Estimates, from a fitted model

# ML-estimated formation enthalpy [eV/atom]; ML-estimated Debye characteristic temperature [K]; ML-estimated Young's modulus E [GPa]; ML-estimated rigidity [gigapascals]
Zr0.9Ti0.1 | -0.07 264 96 36.2
Mn5Ga3 | -0.19 401 155 60
MnAs3 | -0.18 318 110 46.0
Sr4SbFeO | -1.27 228 59 23.7
SrW2Se2O11 | -1.91 296 73 29.0
TaGeBr | -0.61 199 63 25.0
AlAu3 | -0.27 153 65 22.4
NiZn2F6 | -2.51 431 108 41.4
Se0.92Te0.08 | 0.02 156 28.8 10.9
Ag7SbSe6 | -0.17 147 31.4 11.7
Eu3Si4 (P42/mnm) | -0.67 292 89 36.8
Rb2PdCl4 | -1.65 163 18.3 7.4
KMnI3 | -1.16 121 17.2 6.8
RbKS (P4/nmm) | -1.29 202 23.7 9.1
SnBr3 | -0.82 113 14.6 5.6
NaPrH4 (P-6) | -0.52 378 64 27.0
CaK4Cl2O2 | -2.12 286 38.4 14.9
CuSb2 (Pa-3) | -0.03 236 85 31.6
Co2Se3 | -0.37 322 117 44.6
Li4Sr3ZnGe3 | -0.52 306 66 28.6
MnOs2Si | -0.27 391 372 151
ZnHgOBr (Pbam) | -0.96 150 38.9 14.4
FeGa2 | -0.16 401 160 63
Sc3Se4 (C2/m) | -1.91 316 101 40.7